According to ML-r²SCAN, a neutral nitrogen monovacancy in Co17Zn15N16 (Cmm2, No. 35) (N-rich) has a formation energy of 0.17 eV.

At the ML-r²SCAN level, a neutral nitrogen monovacancy in MgSi6MoW2N14 (P1, No. 1) (N-rich) shows a formation energy of 3.07 eV.

According to ML-r²SCAN, a neutral lead monovacancy in YPbGe (Cmcm, No. 63) (Pb-rich) has a formation energy of 1.00 eV.

At the ML-r²SCAN level, a neutral indium monovacancy in Au2InGa (P21/m, No. 11) (In-rich) shows a formation energy of 1.03 eV.

According to ML-r²SCAN, a neutral oxygen monovacancy in SiAg2Ge6PtO10 (P-3m1, No. 164) (O-rich) has a formation energy of 3.73 eV.

According to ML-r²SCAN, a neutral cerium monovacancy in Ce2Nb3S6 (P63/mcm, No. 193) (Ce-rich) has a formation energy of 3.55 eV.

At the ML-r²SCAN level, a neutral Mg vacancy in ZnMg (Pm-3m) (Mg-rich) shows a formation energy of 0.33 eV.

At the ML-r²SCAN level, a neutral oxygen monovacancy in AlTaO4 (P-1, No. 2) (O-rich) shows a formation energy of 6.51 eV.

At the ML-r²SCAN level, a neutral selenium monovacancy in ZrTlW6Se9 (P4/mmm, No. 123) (Se-rich) shows a formation energy of 2.89 eV.

At the ML-r2SCAN+rVV10 level, a neutral selenium monovacancy in K9CoGeSb3Se14 (Pmc21, No. 26) (Se-rich) shows a formation energy of 1.04 eV.

According to ML-r²SCAN, a neutral O vacancy in Sc2Si2O7 (C2/m) (O-rich) has a formation energy of 5.79 eV.

At the ML-r²SCAN level, a neutral N vacancy in ScHf4N5 (Immm) (N-rich) shows a formation energy of 3.56 eV.

According to ML-r²SCAN, a neutral oxygen monovacancy in AgInGa14O24 (P1, No. 1) (O-rich) has a formation energy of 1.13 eV.

At the ML-r²SCAN level, a neutral hafnium monovacancy in HfMgZn (P-62m, No. 189) (Hf-rich) shows a formation energy of 2.63 eV.

According to ML-r²SCAN, a neutral La vacancy in LaPdAl3 (I4mm) (La-rich) has a formation energy of 4.57 eV.

At the ML-r²SCAN level, a neutral Hf vacancy in HfPtRhGa (F-43m) (Hf-rich) shows a formation energy of 1.89 eV.

At the ML-r²SCAN level, a neutral barium monovacancy in Ba3Sc2Sr2As2F5 (I4/mmm, No. 139) (Ba-rich) shows a formation energy of 1.62 eV.

According to ML-r²SCAN, a neutral oxygen monovacancy in La5YO8(NO3)2 (P-1, No. 2) (O-rich) has a formation energy of 0.81 eV.

At the ML-r²SCAN level, a neutral iridium monovacancy in In2Sn3Te12Ir3 (P-4b2, No. 117) (Ir-rich) shows a formation energy of 0.99 eV.

According to ML-r²SCAN, a neutral yttrium monovacancy in YAgSi2 (Cmcm, No. 63) (Y-rich) has a formation energy of 3.67 eV.

At the ML-r²SCAN level, a neutral Sb vacancy in Ba6Sb3O (Cmc21) (Sb-rich) shows a formation energy of 3.12 eV.

According to ML-r2SCAN+rVV10, a neutral silicon monovacancy in K2PdSiTe4 (I4/mcm, No. 140) (Si-rich) has a formation energy of 2.51 eV.

According to ML-r²SCAN, a neutral manganese monovacancy in Ta16Mn20AlGa3 (P6/mmm, No. 191) (Mn-rich) has a formation energy of 1.79 eV.

At the ML-r²SCAN level, a neutral carbon monovacancy in antiperovskite Ti3AlC (C-rich) shows a formation energy of 2.46 eV.

At the ML-r²SCAN level, a neutral nitrogen monovacancy in Hf4N3 (C2/m, No. 12) (N-rich) shows a formation energy of 3.75 eV.

According to ML-r2SCAN+U, a neutral lanthanum monovacancy in LaOsO3 (Pnma, No. 62) (La-rich) has a formation energy of 7.10 eV.

According to ML-r²SCAN, a neutral titanium monovacancy in La3TiSi5 (Imma, No. 74) (Ti-rich) has a formation energy of 2.02 eV.

At the ML-r²SCAN level, a neutral nitrogen monovacancy in ZnWSiN4 (Pm, No. 6) (N-rich) shows a formation energy of 2.67 eV.

At the ML-r²SCAN level, a neutral rhodium monovacancy in RhAsO4 (I41/a, No. 88) (Rh-rich) shows a formation energy of 3.45 eV.

According to ML-r2SCAN+U, a neutral strontium monovacancy in SrSn13O18 (P1, No. 1) (Sr-rich) has a formation energy of 7.40 eV.

According to ML-r²SCAN, a neutral Zn vacancy in PdZn3 (Pm-3m) (Zn-rich) has a formation energy of 0.48 eV.

According to ML-r²SCAN, a neutral oxygen monovacancy in Cu4Pt4O13 (F-43m, No. 216) (O-rich) has a formation energy of 1.11 eV.